Estimated by a model fitted to DFT

According to estimated HSE06, a vacancy left by a missing Ga atom as a nearest neighbour of a vacancy left by a missing Ga atom in wurtzite GaN (space group P63mc) has a binding energy for v_Ga(-2) + v_Ga(-2) → v_Ga–v_Ga(-4) of -0.75 eV.

According to surrogate HSE06, C substituting for O and one Ge atom in place of a host Y atom side by side in cubic Y2O3 has an energy released by the reaction C_O(-2) + Ge_Y(-1) → C_O–Ge_Y(-3) of 0.68 eV.

According to ML-predicted HSE06, the B vacancy beside Ga on the B site in h-BN has a binding energy of the -3 complex of 1.66 eV.

According to estimated HSE06, an extra, interstitial C atom beside a Ca_Si substitution in orthorhombic Si2N2O has a binding energy (positive if they attract) (Ca_Si(-2) + C_i(0) → Ca_Si–C_i(-2)) of 0.82 eV.

At the ML-predicted HSE06 level, Be on Al's site next to Te on N's site in wurtzite AlN shows a pair binding energy at total charge +1 of 2.16 eV.

According to ML-HSE06, substitutional Ca on the In site as a nearest neighbour of the C-on-P substitution in zinc-blende InP has a binding energy (positive if they attract) (C_P(-1) + Ca_In(-1) + h⁺ → C_P–Ca_In(-1)) of 0.14 eV.

According to estimated HSE06, Pd on Si's site next to interstitial Cl in diamond cubic Si (space group Fd-3m) has a binding energy evaluated at the conduction band's bottom of 1.34 eV.

According to ML-HSE06, substitutional Cu on the Ga site and the V_Ga defect on neighbouring sites in beta-Ga2O3 (space group C2/m) has a binding energy (positive if they attract) (Cu_Ga(-2) + v_Ga(-3) → Cu_Ga–v_Ga(-5)) of -1.45 eV.

According to ML-estimated HSE06, a single Be interstitial paired with Si at a site normally held by Zr at nearest-neighbour distance in monoclinic ZrO2 (space group P21/c) has an energy gain upon Si_Zr(-2) + Be_i(0) → Si_Zr–Be_i(-2) of 1.32 eV.

According to estimated HSE06, a nearest-neighbor pair of a F atom at an interstitial site and substitutional I on the O sublattice in alpha-Al2O3 (space group R-3c) has a stabilization energy of the pair in I_O(+3) + F_i(+1) → I_O–F_i(+4) of 0.82 eV.

At the estimated HSE06 level, one N atom in place of a host O atom with Na occupying one Ga site as its nearest neighbour in crystalline InGaZnO4, with Ga and Zn ordered in rows shows a binding energy of the complex formed via N_O(+4) + Na_Ga(-2) → N_O–Na_Ga(+2) of 3.44 eV.

According to surrogate HSE06, copper in place of one silicon atom beside an Al_Si substitution in zircon, ZrSiO4 has a binding energy for all-neutral constituents of 0.64 eV.

According to ML-estimated HSE06, Nb on Hf's site next to S on O's site in polar orthorhombic HfO2 has a fixed-charge binding energy for Nb_Hf(+1) + S_O(+2) → Nb_Hf–S_O(+3) of 0.08 eV.

According to ML-predicted HSE06, Re substituting for Si beside Au substituting for Si in 4H-SiC has a reaction energy gain for Au_Si(0) + Re_Si(+2) → Au_Si–Re_Si(+2) of 1.08 eV.

At the ML-estimated HSE06 level, a nearest-neighbor pair of Sn in place of one Mg atom and In substituting for Mg in MgO (space group Fm-3m) shows a binding energy (positive if they attract) (between neutral defects) of 0.32 eV.

According to estimated HSE06, the Sb_Zr-F_i pair in HfZrO4 (space group Pc) (an ordered alloy) has a Fermi-level-dependent binding energy at the host's own trapped hole's level of -0.16 eV.

According to ML-HSE06, the nearest-neighbour pair of the F_i defect and the Br-on-O substitution in wurtzite ZnO has a neutral-state association energy of 2.69 eV.

At the ML-estimated HSE06 level, a complex of Cl in place of one S atom and a Li_i interstitial in bulk 2H-MoS2 shows an energy lowering upon pairing, Cl_S(0) + Li_i(+1) → Cl_S–Li_i(+1) of -0.05 eV.

According to ML-estimated HSE06, Mo substituting for In and Ba at a site normally held by In on neighbouring sites in bixbyite In2O3 has a complex binding energy with E_F at mid-gap of 1.34 eV.

According to ML-estimated HSE06, the Y-on-Si substitution as a nearest neighbour of the N monovacancy in β-Si3N4 (space group P63/m) has a binding energy evaluated at the valence band's top of 3.19 eV.

At the ML-estimated HSE06 level, a nearest-neighbor pair of a Zn_Ga substitution and titanium substituting for gallium in zinc-blende GaAs shows a binding energy, neutral complex from neutral partners of 1.01 eV.

At the surrogate HSE06 level, a nearest-neighbor pair of a Mn atom at an interstitial site and a Cd_Zn substitution in zinc-blende ZnS (space group F-43m) shows a complex binding energy with E_F at the conduction band's bottom of 0.23 eV.

According to surrogate HSE06, an As_Si substitution paired with Re on the Si site in α-quartz SiO2 (space group P3221) has a binding energy of the complex formed via As_Si(+1) + Re_Si(+1) → As_Si–Re_Si(+2) of -0.56 eV.

At the ML-predicted HSE06 level, the first-neighbour pair formed by Sr substituting for Al and substitutional C on the As site in zinc-blende AlAs (space group F-43m) shows a pair binding energy (C_As(-1) + Sr_Al(+1) → C_As–Sr_Al(0)) of 0.85 eV.